ML-r2SCAN+rVV10 gives NiPdBr₆ (space group R3̄) a largest atom-resolved magnetic moment of 1.5 μB.